All values below are estimates from a machine-learned model of what the named method would give, not calculations or measurements. Some random noise has been added.

The estimated HSE06 number for the pair binding energy (neutral charge states, negative if unbound) of an extra N atom between lattice sites in the first coordination shell of Hf substituting for Si in silicon is 2.14 eV.
We consider the nearest-neighbour configuration of the Mg_Ge substitutional defect and Pd at a site normally held by Si in SiGe (F-43m), for which the estimated HSE06 pair binding energy (energy of the isolated neutral defects minus that of the neutral pair) is about 1.3 eV.
For the interstitial trapping energy of the complex formed when the Zr_i defect joins the Ga2V complex in Ge (Fd-3m) (remark: all defects neutral), estimated HSE06 yields 2.4 eV.
In the estimated HSE06 description of the nearest-neighbour pair of the W_Ge substitutional defect and substitutional Br on the Ge site in germanium (remark: all defects neutral), the defect-pair binding energy is about 2.0 eV.
Property: cumulative binding energy; system: a vacancy decorated with one In and two S on adjacent substitutional sites in silicon (remark: all defects neutral); estimated HSE06 value: about 7.2 eV.
The short answer is that the estimated HSE06 neutral-interstitial binding energy for an extra W atom between lattice sites bound to a vacancy decorated with two Ga on adjacent substitutional sites in Si (Fd-3m) is 2.5 eV.
For reference, the estimated HSE06 total binding energy (neutral cluster relative to all its separate neutral parts, positive if bound) for the vacancy-dopant cluster MgBi2V in silicon is about 6.0 eV.
Going by estimated HSE06, the neutral-state binding energy for the 1NN complex of substitutional B on the Si site with the Au-on-Ge substitution in SiGe should be 0.4 eV.
Q: What is the estimated HSE06 defect binding energy (pair and separate parts all uncharged, positive means bound) for a defect pair in SiGe, ordered as zinc blende (the real alloy is random) with the Co_i defect next to substitutional Mn on the Si site? A: 1.9 eV.
According to estimated HSE06, the stepwise interstitial binding energy for the BeV cluster in Ge with a single N interstitial attached (remark: all defects neutral) equals about 3.8 eV.
Modelling the Ta_i defect with Ru on the Ge sublattice as its nearest neighbour in germanium with estimated HSE06, one finds that the pair binding strength (energy by which the neutral pair lies below its separate neutral constituents) is about 2.26 eV.
Estimated HSE06 capture energy (drop in energy on adding one neutral interstitial to the neutral cluster) for the Hf interstitial attached to a single AsV defect in Si (Fd-3m): 3.26 eV.
The estimated HSE06 prediction for the pair binding energy of a substitutional Ru atom next to an interstitial S atom in germanium (remark: all defects neutral) is 0.9 eV.
The estimated HSE06 number for the pairing energy (isolated neutral defects minus neutral pair, positive if bound) of the nearest-neighbour configuration of an extra Nb atom between lattice sites and one Te atom in place of a host Ge atom in germanium is 0.89 eV.
